# Learned estimates of DFT results for materials that may not exist (not first-principles results)

compound	symmetry	method	remark	estimated band gap [eV]
Ga₄GeO₈	P-4m2	ML-HSE06	-	4.1
ScLiTe₂	P3m1	ML-HSE06	-	1.5
GeSiON₂	P2₁	ML-HSE06	-	5.5
Ag₄Si	P-42₁c	ML-HSE06	-	0.0
Tb₂Pd₅Ge₂	P4/mmm	ML-HSE06	4f levels left out	0.0
TlNiF₄	P4₂	ML-HSE06	-	2.2
CdHg₂Ge₂S₅	C2/m	ML-HSE06	-	1.2
Hf₃PSe₃	P2₁/m	ML-HSE06	-	0.0
Cs₄Zn₂AgIrF₁₄	I-4m2	ML-HSE06	-	1.7
BiMg₉Al₁₅Sn₇N₃₂	Cm	ML-HSE06	-	3.0
Hf₃Ni₉Ag₁₈Pt₇	P2₁/m	ML-HSE06	-	0.0
Cd₂AsSe₂	P2₁/m	ML-HSE06	-	0.9
SrNiO₂	P2₁2₁2₁	ML-HSE06	-	3.6
BaZnS2	Pnma	ML-HSE06	-	2.9
Sm₃Sn₄PO₁₄	C2/m	ML-GW (G0W0 from r²SCAN)	4f levels left out	3.7
ordered Ba₀.₅Sr₀.₅GaGeN₃	Pc	ML-HSE06	-	3.5
BiSbB₃N₃	P3	ML-HSE06	-	0.8
RbAc2CuS4	Cmcm	ML-HSE06	-	2.2
ordered Cs₀.₅Na₀.₅F	C2/c	ML-HSE06	-	7.7
Ni₃PtZrSe₂S₄	P2₁/c	ML-HSE06	-	0.4
Nb5(PO4)2(P2O7)2	P21/c	ML-HSE06	-	1.0
Mg15CuNi2Sb12	P21/m	ML-HSE06	-	0.0
ScBi₃O₆	R-3	ML-HSE06	-	3.4
InSn₅Se₆	Cmmm	ML-HSE06	-	0.0
AgLiZn₂O₃	P4₂/mnm	ML-HSE06	-	2.1
Be₅Si₂N₆	C2/c	ML-HSE06	-	5.3
NiFe2O6	P42/mnm	ML-HSE06	-	0.1
Zn₄CuSn₃O₈	C2/m	ML-HSE06	-	1.2
Cs₃LiCu₂MgTe₄	C2/m	ML-HSE06	-	2.2
Tl₂Zn(AsO₄)₂·6H₂O	P2₁/c	ML-HSE06	-	5.5
N11H14O3	P1	ML-HSE06	-	3.2
Ta3TeIBr3Cl3	Cm	ML-DD-r²SCANH with spin-orbit coupling	-	1.7